Estimates, from a fitted model

Columns: ML-estimated lattice contribution to the thermal conductivity [W/(m K)]; ML-estimated enthalpy of formation [eV/atom]
Mn2.2Fe0.8P = 6.6 -0.45
K4ZnN2 (R-3m, #166) = 1.49 -0.18
RbAlSb4 = 1.15 -0.29
YMgIn2 = 3.96 -0.47
EuZn2Bi2 = 1.92 -0.47
Yb0.8648Ba0.0752Fe4Sb12.07 = 1.23 -0.19
AgBi0.3Zn0.7Se2 = 0.442 -0.40
ScSnRh = 4.46 -0.93
Ta0.81Co0.96Rh0.04Sb = 2.83 -0.32
Sm3ZrSb5 = 2.02 -1.12
BaRu1.88Nb0.12P2 = 6.7 -0.97
Gd3.6Sc0.4S6 = 1.93 -2.31
CuTeAs2 = 2.97 -0.09
SrSi7As10 = 2.96 -0.26
CeFe6Ga6 = 4.13 -0.31
Sr2.25Ca0.75SeTe2 = 4.54 -2.07
YGa3Ir2 = 3.56 -0.68
Yb3ClO4 = 4.39 -3.53
SmZr4Sb12 = 1.56 -0.67
AgGa0.73Sc0.27S2 = 0.74 -0.82
EuHfAs2 = 4.04 -1.32
BaCdSb2 = 0.87 -0.70
SnS0.5Se0.5 = 0.93 -0.49
As7Ag9Sn6 = 0.82 -0.02
PrAl8B0.9Au4.1 = 2.56 -0.44
Ba0.92Co3.96Ni0.04Mn12.04 = 7.7 -0.07
Eu2MnTe = 2.24 -0.96
Li3EuSb2 = 1.90 -0.92
MgFeWO = 11.1 -1.00
SrMg2Bi2 = 4.03 -0.68
YbZn2Bi2 = 2.15 -0.41
Ca0.98Fe1.2Sb12.08Rh2.8 = 1.57 -0.34